Machine-learning estimates, not calculations

{"compound": "CuAu(101) on Nb2O5(111) (B-type pentoxide structure)", "method": "ML-estimated r2SCAN+rVV10", "remark": "this method failed a lab check: a work of adhesion's change between two substrates", "work of interfacial separation per unit area [J/m2]": 0.7}
{"compound": "I4/mmm Ba₂ZrO₄(001) covered by Fm3̄m TaC(100)", "method": "ML-estimated r2SCAN+rVV10", "remark": "this method failed a lab check: work of separation", "interface separation energy [J/m2]": 0.8}
{"compound": "Co-terminated FeSi-structured CoSi(111)/Ru(0001) interface", "method": "ML-estimated r2SCAN+rVV10", "remark": "this method has passed no lab check, and failed one on pairs that react", "work of interfacial separation per unit area [J/m2]": 4.3}
{"compound": "P3̄1c Ti₃O(101̄0) covered by P6̄2m Pt₂Ge(101̄0)", "method": "ML-estimated r2SCAN+rVV10", "interface separation energy [J/m2]": 4.3}
{"compound": "P6/mmm CoSn(0001) covered by Pm3̄m MgPd(100)", "method": "ML-estimated r2SCAN+rVV10", "interface separation energy [J/m2]": 3}
{"compound": "Im-3m Li(110) on R-3m BaSiF6(11-20)", "method": "ML-estimated r2SCAN+rVV10", "remark": "this method failed a lab check: work of separation", "interface separation energy [J/m2]": 0.8}
{"compound": "Im-3m Cs(100) on Im-3m Ta(100)", "method": "ML-estimated r2SCAN+rVV10", "interface separation energy [J/m2]": 0.7}
{"compound": "P6₃mc ZnO(112̄0) covered by P6/mmm YB₂(112̄0)", "method": "ML-estimated r2SCAN+rVV10", "remark": "this method failed a lab check: work of separation", "interface separation energy [J/m2]": 2.6}